These calculated values have been blurred a little, so none is exact

* HfO2 (Pca21), Sc_Hf-Si_Hf pair: approximate HSE06 (remark: the host may rearrange around Sc_Hf–Si_Hf(+2); the host may rearrange around Sc_Hf(+1)) complex binding energy for total charge +2 0.22 eV